Properties predicted by machine learning (not first-principles results).

1. K2LiTlInSbF12 (P-1): ML-r²SCAN ε∞ 2.23
2. C13H16AgBrN2 (P-1): ML-HSE06 ε∞ 2.92
3. antiperovskite Na3OCl: ML-r²SCAN ε∞ 2.67
4. Li2LuBiTe4 (P2/m): ML-r²SCAN ε∞ 10.3
5. SrGeF4 (P4/nmm): ML-r²SCAN high-frequency dielectric constant ε∞ (r2SCAN) 2.72
6. Co3GaSnS2 (R-3m): ML-r²SCAN high-frequency dielectric constant ε∞ (r2SCAN) 30.3
7. SnTiGeO5 (Pnma): ML-HSE06, on the structure from r2SCAN+U ε∞ 4.47
8. NiC4N6 (P42/mnm): ML-r2SCAN and HSE06 ε∞ 2.76